Machine-learning estimates (not simulated directly)

With ML-r2SCAN+rVV10, we obtain for In₂₂H₂₄Br₄O₈ (#2) a hole density of states mass of 3.22 m_e.
Calculations on Rb₃Y₃PaTe₈ (#166) with ML-r²SCAN yield a hole density of states mass of 14.5 m_e.
Calculations on Li₃Mg₂TaO₆ (#70) with ML-r²SCAN yield a hole density of states mass of 4.8 m_e.
Calculations on Li₃Mo₄O₈ (#3) with ML-r2SCAN+U yield a hole density of states mass of 6.8 m_e.
Calculations on Sr₂NbVO₆ (#14) with ML-r2SCAN+U yield a hole density of states mass of 8.5 m_e.
With ML-r2SCAN+U, we obtain for CaLaAgMnO₆ (#7) a hole density of states mass of 6.8 m_e.
With ML-r²SCAN, we obtain for BaThS₃ (#127) a hole density of states mass of 1.95 m_e.
With ML-r²SCAN, we obtain for Al₂ZnSi₃S₁₀ (#1) a hole density of states mass of 4.5 m_e.
Calculations on LiY₂CuSe₄ (#160) with ML-r²SCAN yield a hole density of states mass of 1.63 m_e.
With ML-r2SCAN+rVV10, we obtain for Na₁₀O₃Br₄ (#139) a hole density of states mass of 10.1 m_e.
Calculations on TcAlSi (I4mm) with ML-r²SCAN yield a hole density of states mass of 0.88 m_e.
With ML-r²SCAN, we obtain for LiCdBeH₅ (#15) a hole density of states mass of 1.67 m_e.
Calculations on AlNiF₅ (#71) with ML-r2SCAN+U yield a hole density of states mass of 10.4 m_e.
With ML-r²SCAN, we obtain for CsZrON (#29) a hole density of states mass of 6.8 m_e.
With ML-r2SCAN+U, we obtain for Ca6Ni11Pb2F38 (P4122) a hole density of states mass of 10.8 m_e.
Calculations on TeSeO4 (P21) with ML-r²SCAN yield a hole density of states mass of 3.78 m_e.
Calculations on C3H15Cl3MnBrO3P (P21) with ML-r2SCAN+rVV10 yield a hole density of states mass of 14.3 m_e.
With ML-r2SCAN+rVV10, we obtain for Ge4H8Br4O2Te (Pc) a hole density of states mass of 3.26 m_e.
With ML-r²SCAN, we obtain for Bi13O20 (I23) a hole density of states mass of 5.8 m_e.
With ML-r²SCAN, we obtain for BaCdCr₂O₈ (#148) a hole density of states mass of 10.5 m_e.
Calculations on Rb₂(OH)Cl (#21) with ML-r2SCAN+rVV10 yield a hole density of states mass of 14.9 m_e.
With ML-r2SCAN+rVV10, we obtain for SrAg₂OsCl₈ (#2) a hole density of states mass of 5.2 m_e.
Calculations on Cs₂H₂S (#15) with ML-r²SCAN yield a hole density of states mass of 8.4 m_e.
With ML-r2SCAN+rVV10, we obtain for Ba3Ca3Sn6Sb2Se14 (P-1) a hole density of states mass of 0.63 m_e.